Neural-network predictions for possibly hypothetical materials (not calculations)

Within ML-r2SCANh, cubic pyrochlore Nb2Ca2O7 is found to have an estimated energy gap of 2.81 eV.

VO2Cl (Ima2) was studied in ML-r2SCAN meta-GGA, where its estimated energy gap equals 1.79 eV.

Ca3Nb6O11 (P-3m1) was studied in ML-r2SCAN meta-GGA, where its estimated energy gap equals 0.73 eV.

Cu2ZnSnTeSe3 (Cm) was studied in ML-TASK, where its estimated energy gap equals 0.26 eV.

Within ML-r2SCAN+rVV10, PtSnZr3 (C2/m) is found to have an estimated energy gap of 0.00 eV.

Within ML-r2SCAN+rVV10, ZnNiSe2 (P42/mmc) is found to have an estimated energy gap of 0.07 eV.

CuAlBaSi3 (Immm) was studied in ML-r2SCAN meta-GGA, where its estimated energy gap equals 0.00 eV.

Y3PO6 (R-3) was studied in ML-r2SCAN meta-GGA, where its estimated energy gap equals 3.18 eV.

NaNiSb (P4/nmm) was studied in ML-r2SCAN meta-GGA, where its estimated energy gap equals 0.00 eV.

Within ML-r2SCAN meta-GGA, AlRh4MgSc2 (P4/mmm) is found to have an estimated energy gap of 0.00 eV.

Within ML-r2SCAN+U, Cu2K3CsO4 (P-1) is found to have an estimated energy gap of 1.48 eV.

SrCa7Ni15BeAs16 (P3m1) was studied in ML-r2SCAN meta-GGA, where its estimated energy gap equals 0.00 eV.

Within ML-r2SCAN meta-GGA, RuMnTaTi (P4mm) is found to have an estimated energy gap of 0.00 eV.

Within ML-r2SCANh, Ba3SrCa2Mo2O12 (P-4m2) is found to have an estimated energy gap of 3.26 eV.

Within ML-r2SCAN+rVV10, Ti2TaTe3 (P21/m) is found to have an estimated energy gap of 0.00 eV.

Within ML-r2SCAN meta-GGA, GaZn5Ag2 (I4mm) is found to have an estimated energy gap of 0.00 eV.